Learned estimates of DFT results for known or invented materials (not first-principles results)

amorphous gallium-arsenic-antimony-selenium-sulfur (8 at.% Ga, 7 at.% As, 10 at.% Sb, 48 at.% Se and 27 at.% S) by ML-r2SCAN+D3 (remark: a learned potential made the glass) → ΔE_form -0.13 eV/atom
amorphous arsenic-sulfur (48 at.% As and 52 at.% S) by ML-r2SCAN+D3 (remark: a learned potential made the glass) → ΔE_form -0.04 eV/atom